Task: estimate the ML-r²SCAN result for PbTcF6 [No. 225].
Answer: effective mass of electrons 14.9 m_e

Q: What does ML-r2SCAN+rVV10 on a learned potential's paths give for Cd_{i} migration in Mg2CdS3 [No. 9] (ion charge: 2, path: the easiest)?
A: The activation energy for migration is 0.59 eV.

Task: estimate the ML-r²SCAN result for CdTe(110) contacted by Ti5Si3.
Answer: areal energy density of the interface 0.94 J/m²

Task: estimate the ML-r2SCAN+rVV10 result for the Mg(10-10)/ML PtS2 contact.
Answer: unrelaxed interfacial cleavage energy 1.71 J/m²